At the ML-r²SCAN+U level, Mn2Ge2W2O11 [C2/m, No. 12] shows an effective hole mass of 7.8 m0. At the ML-r²SCAN+U level, RaCaCrF7 [P21/c] shows an effective hole mass of 42 m0.